Estimated by a model fitted to DFT

Compound; Space group; System; Theory; Remark; Result
zinc-blende GaAs; F-43m; Na on Ga's site next to Ti on Ga's site; ML-predicted HSE06; shallow levels aren't counted; transition level for 0/-1 relative to the VBM 0.04 eV
rhombohedral LaAlO3; -; K at an interstitial site as a nearest neighbour of Nb substituting for Al; ML-predicted HSE06; shallow levels aren't counted; position of the +2/+1 level above the VBM 4.16 eV
3C-SiC; F-43m; one Mg atom in place of a host C atom immediately neighbouring Na at an interstitial site; ML-estimated HSE06; shallow levels aren't counted; thermodynamic 0/-1 level above the valence band 1.25 eV
SiGe, ordered as zinc blende (the real alloy is random); -; interstitial C atom adjacent to N occupying one Si site; estimated HSE06; shallow levels aren't counted; position of the +1/0 level above the VBM 0.22 eV
cubic Y2O3; Ia-3; Be at an Y site paired with interstitial Na; ML-estimated HSE06; shallow levels aren't counted; ε(-1/-2) referenced to the valence band edge 5.6 eV
β-Ga2O3; -; vacant Ga site beside Mo replacing a Ga atom; ML-HSE06; shallow levels aren't counted; transition level above valence band (0/-1) 2.72 eV
wurtzite AlN; P63mc; first-neighbour pair formed by Mn occupying one Al site and one B atom in place of a host Al atom; ML-predicted HSE06; shallow levels aren't counted; thermodynamic 0/-1 level above the valence band 2.35 eV
tetragonal SrTiO3; -; first-neighbour pair formed by a single Co interstitial and the La-on-Sr substitution; surrogate HSE06; shallow levels aren't counted; transition level above valence band (+2/+1) 3.33 eV
α-quartz SiO2; -; nearest-neighbor pair of a Li_Si substitution and B in place of one Si atom; estimated HSE06; shallow levels aren't counted; transition level above valence band (+1/0) 1.17 eV
hafnon, HfSiO4; -; extra N atom between lattice sites immediately neighbouring Mn substituting for Hf; ML-HSE06; shallow levels aren't counted; (0/-1) level measured from the valence band maximum 3.1 eV
zinc-blende ZnSe; -; complex of an extra Cr atom between lattice sites and substitutional N on the Se site at nearest-neighbour separation; surrogate HSE06; shallow levels aren't counted; energy of the +1/0 transition above the valence band top 1.09 eV
InGaZnO4; P2/m; single K interstitial with the Mg-on-In substitution as its nearest neighbour, an ordered alloy; ML-HSE06; shallow levels aren't counted; position of the +1/0 level above the VBM 0.12 eV